Estimates for ideal, clean interfaces

We ran ML-r²SCAN+rVV10 on BaZnO2(10-10) deposited on RbDyO2(0001) and found that its work of interfacial separation is 0.71 J m-2.